These calculated values have been blurred a little, so none is exact

wurtzite zinc monoxide (P6_3mc), Cl_O-Sn_Zn associate; approximate HSE06; transition level above valence band (+3/+1) 2.33 eV
diamond cubic elemental silicon (Fd-3m), Ga_Si-Ni_i associate; approximate HSE06; binding energy (positive if they attract) (between neutral defects) 0.38 eV